Values estimated by a neural network for materials that may not exist (not simulated directly):

a-P0.54Te0.32S0.14
functional: ML-r²SCAN
remark: a learned potential made the glass
DC dielectric constant: 19.4